compound; symmetry; theory; electron DOS effective mass [mₑ]
Li2PbSiSe3S; No. 8; ML-DFT (r2SCAN); 0.95
Ca3Al2Ge3O12 garnet; -; ML-DFT (r2SCAN); 0.39
SrAlSiN3; No. 26; ML-DFT (r2SCAN); 0.89
RaHAt; P4/nmm; ML-r²SCAN+rVV10; 0.51
K2Ba2O3; No. 12; ML-r²SCAN+rVV10; 0.49
HfTiO4; P1; ML-DFT (r2SCAN); 11.1
Rb3PF6; No. 146; ML-DFT (r2SCAN); 3.0
HfMo2O8; No. 15; ML-DFT (r2SCAN); 2.41
Bi2AmO4Br; No. 123; ML-DFT (r2SCAN); 0.27
BiFePtO5; No. 2; ML-r²SCAN+U; 3.2
BaIn2O4; Fd-3m; ML-DFT (r2SCAN); 0.29
EuGe6H4S13; No. 4; ML-r²SCAN+rVV10; 1.00
SiGeTe2Se2; I4/m; ML-DFT (r2SCAN); 0.79
ordered Hg0.5Zn0.5Te; No. 122; ML-r²SCAN+rVV10; 0.053
K2NaCa2RuSi7O19(OH); No. 2; ML-DFT (r2SCAN); 14.6
Nd2MgTiS6; No. 14; ML-DFT (r2SCAN); 3.0
Na3Hf2CuO6; No. 12; ML-DFT (r2SCAN); 0.94
CsUTaS6; P312; ML-r²SCAN+rVV10; 20.7
YAuO3; No. 11; ML-r²SCAN+U; 3.0
NiH6Br5TlO3; No. 15; ML-r²SCAN+rVV10; 0.65
ordered SiSe0.5S1.5; No. 31; ML-r²SCAN+rVV10; 1.10
Y(NO3)3; No. 14; ML-r²SCAN+rVV10; 4.2
MgP4O6Cl10; P-1; ML-r²SCAN+rVV10; 2.9
N10H8O2; No. 4; ML-r²SCAN+rVV10; 9.5
S7H5FN2; P21/c; ML-r²SCAN+rVV10; 3.6
TcSn2NbO8; No. 65; ML-r²SCAN+U; 1.70
NaCoPdO4; No. 74; ML-r²SCAN+U; 2.01
Rb2MnPaSe4; No. 10; ML-r²SCAN+rVV10; 8.9
NaInSnP2; R3m; ML-r²SCAN+rVV10; 0.47
Mg7MnSi4O16; No. 2; ML-r²SCAN+U; 0.42
Mg2Fe2S5; No. 164; ML-r²SCAN+rVV10; 4.8
CsK2Rb3H12Rh2; No. 164; ML-DFT (r2SCAN); 1.48